None of the values below was calculated or measured; each is a machine-learned estimate of what the named method would yield. Some random noise has been added.

With ML-HSE06, the association energy (neutral defects, energy released on pairing) for the sulfur-yttrium pair (S_i–Y_Ge) in zinc-blende SiGe (F-43m, ordered arrangement of the alloy atoms) is 1.8 eV.
Based on ML-HSE06, the overall binding energy for a complex of one vacancy and four Mg on adjoining lattice sites in germanium (remark: all defects neutral) is estimated at about 3.8 eV.
The table lists the ML-HSE06 cumulative binding energy for a cluster of two B and two S substituted next to a vacancy in α-Ge (remark: all defects neutral) as 4.7 eV.
ML-HSE06 binding energy Eb (neutral pair from neutral constituents, energy released on pairing) for a vacancy of Ge next to Mg on Si's site in zinc-blende SiGe (F-43m, an ordered alloy): about 2.26 eV.
This section concerns the Be<sub>Ge</sub>–Cr<sub>i</sub> center in Ge (germanium), whose binding energy (positive if they attract) (between neutral defects) in ML-HSE06 is 1.93 eV.
For La incorporated on the Ge sublattice paired with an interstitial N atom in zinc-blende Si0.5Ge0.5 (alloy with ordered site occupancy), the binding energy of the complex (positive if bound) for neutral pair from neutral constituents expected from ML-HSE06 is 2.38 eV.
Question: For a Zn–Fe defect pair (Zn_Si–Fe_i) in zinc-blende Si0.5Ge0.5 (modeled as an ordered alloy), what is the binding energy (positive if they attract) (between neutral defects) in ML-HSE06? Answer: 1.6 eV.
Method: ML-HSE06; property: pairing energy (neutral pair from neutral constituents, > 0 is attractive); structure: the Ru_Ge–F_Ge complex in α-germanium; value: about 1.6 eV.
